Estimates for ideal, clean interfaces

hexagonal Ho (10-10) on top of orthorhombic Ni2Ge (100) | estimated r2SCAN+rVV10 | work of separation (WoS): 3.34 J/m²
Pm-3m Ni3Si(100) on F-43m BN(110) | estimated r2SCAN+rVV10 (remark: this method failed a lab check: work of separation) | work of separation (WoS): 2.62 J/m²
cubic AcH2 (110) on top of C15 PrMg2 (110) | estimated r2SCAN+rVV10 | work of separation (WoS): 1.51 J/m²
hexagonal Re (0001) on top of fcc Cu (110) | estimated r2SCAN+rVV10 | work of separation (WoS): 3.61 J/m²
C2/c Cu6Sn5(110) on R-3m Ca2AsI(10-11) | estimated r2SCAN+rVV10 (remark: this method failed a lab check: work of separation) | work of separation (WoS): 0.93 J/m²
monoclinic Ba2Bi2O5 (100) on top of rhombohedral RbSmO2 (10-14) | estimated r2SCAN+rVV10 | work of separation (WoS): 0.56 J/m²
trigonal TiTe2 (0001) on top of β-Mg2Si (111) | estimated r2SCAN+rVV10 (remark: this method failed a lab check: work of separation) | work of separation (WoS): 0.69 J/m²
Fm-3m Co2MnSi(111) on Pnma BaSi2O5(100) | estimated r2SCAN+rVV10 (remark: this method failed a lab check: work of separation) | work of separation (WoS): 0.47 J/m²
hexagonal WSe2 (0001) on top of α-SnWO4 (010) | estimated r2SCAN+rVV10 | work of separation (WoS): 0.23 J/m²
cubic MgSe (100) on top of tetragonal BaMoO4 (112) | estimated r2SCAN+rVV10 | work of separation (WoS): 0.72 J/m²
cubic Si (100) on top of cubic Mg3NF3 (100) | estimated r2SCAN+rVV10 | work of separation (WoS): 1.07 J/m²
cubic ZrO2 (111) on top of rhombohedral RbDyO2 (0001) | estimated r2SCAN+rVV10 | work of separation (WoS): 0.29 J/m²
hexagonal Tc (10-11) on top of monoclinic MgV2O6 (001) | estimated r2SCAN+rVV10 (remark: this method failed a lab check: work of separation) | work of separation (WoS): 1.84 J/m²
orthorhombic Ta3S2 (010) on top of tetragonal LaCuOS (001) | estimated r2SCAN+rVV10 (remark: this method failed a lab check: work of separation) | work of separation (WoS): 0.76 J/m²
Ag(001) on C(111) (diamond structure) | estimated r2SCAN+rVV10 (remark: this method failed its lab check) | interfacial cleavage energy: 0.94 J/m²
orthorhombic TcP3 (100) on top of monoclinic MgWO4 (010) | estimated r2SCAN+rVV10 | work of separation (WoS): 0.35 J/m²